orthorhombic Tl<sub>2</sub>Mg<sub>3</sub>Te<sub>4</sub> in Pnma, orthorhombic
functional: ML-r2SCAN+rVV10
universal anisotropic index: 0.48

Y3Ni2Ga in P4/mmm
functional: ML-r²SCAN
universal anisotropic index: 0.066

tetragonal HfRhPd<sub>2</sub> in P4/mmm, tetragonal
functional: ML-r²SCAN
universal anisotropic index: 0.45

ErFe2Co2B in #65
functional: ML-r²SCAN
universal anisotropic index: 0.195

cubic HfCo<sub>4</sub>Ga in F-43m, cubic
functional: ML-r²SCAN
universal anisotropic index: 3.3

orthorhombic TiGe<sub>7</sub>O<sub>16</sub> in Immm, orthorhombic
functional: ML-r²SCAN
universal anisotropic index: 1.10

Ba3Co2O7 in P21/c
functional: ML-r2SCAN+U
universal anisotropic index: 0.32

trigonal SiSeO in P-3m1, trigonal
functional: ML-r2SCAN+rVV10
universal anisotropic index: 17.0

orthorhombic Ni<sub>5</sub>In in Cmmm, orthorhombic
functional: ML-r²SCAN
universal anisotropic index: 0.96

tetragonal Si<sub>5</sub>Ga in P4/mmm, tetragonal
functional: ML-r²SCAN
universal anisotropic index: 0.49

triclinic La<sub>8</sub>H<sub>18</sub>Sr<sub>2</sub>O<sub>12</sub>Se<sub>2</sub>V<sub>2</sub> in P-1, triclinic
functional: ML-r2SCAN+U+rVV10
universal anisotropic index: 0.82

Mn2Cu2IrPtIn2 in P-4m2
functional: ML-r²SCAN
universal anisotropic index: 5.4

monoclinic ScHf<sub>3</sub>P<sub>4</sub> in P2/c, monoclinic
functional: ML-r²SCAN
universal anisotropic index: 0.77

monoclinic Ba<sub>6</sub>La<sub>8</sub>Te<sub>4</sub>As<sub>4</sub>Pd<sub>3</sub> in C2/m, monoclinic
functional: ML-r2SCAN+rVV10
universal anisotropic index: 0.49

tetragonal ScTi<sub>4</sub>Pd<sub>5</sub> in P4/mmm, tetragonal
functional: ML-r²SCAN
universal anisotropic index: 0.77

monoclinic ordered MnAl<sub>0.5</sub>Ga<sub>0.5</sub>Co<sub>2</sub>Ni<sub>10</sub> in Pm, monoclinic
functional: ML-r²SCAN
universal anisotropic index: 0.66

CaMn6Ga3SnPd5 in I4/mmm
functional: ML-r²SCAN
universal anisotropic index: 0.79

monoclinic Ag<sub>2</sub>MnTe<sub>4</sub> in C2/m, monoclinic
functional: ML-r2SCAN+rVV10
universal anisotropic index: 0.93

tetragonal TlTmTe<sub>2</sub>O<sub>8</sub> in P4/nnc, tetragonal
functional: ML-r²SCAN
universal anisotropic index: 0.52

VRh6Pt in P4/mmm
functional: ML-r²SCAN
universal anisotropic index: 0.35

tetragonal ordered ZrTiCuGe<sub>0.5</sub>Si<sub>0.5</sub> in P-4m2, tetragonal
functional: ML-r²SCAN
universal anisotropic index: 0.73

monoclinic TmP<sub>5</sub> (thulium pentaphosphide) in P2<sub>1</sub>/m, monoclinic
functional: ML-r²SCAN
universal anisotropic index: 0.43

orthorhombic Ba<sub>6</sub>Ga<sub>5</sub> in Immm, orthorhombic
functional: ML-r²SCAN
universal anisotropic index: 0.263

orthorhombic V<sub>3</sub>Ga<sub>7</sub>B<sub>2</sub>Rh<sub>8</sub> in Pnma, orthorhombic
functional: ML-r²SCAN
universal anisotropic index: 0.149